Estimated by a model fitted to DFT

Calculations on Zn on Si's site next to interstitial K in β-Si3N4 with ML-estimated HSE06 (remark: shallow levels aren't counted) yield a 0/-1 thermodynamic level (from VBM) of 0.89 eV.
Calculations on substitutional Y on the Ga site and the Lu-on-Ga substitution on neighbouring sites in wurtzite GaN with surrogate HSE06 yield an energy released by the reaction Lu_Ga(0) + Y_Ga(0) → Lu_Ga–Y_Ga(0) of -0.07 eV.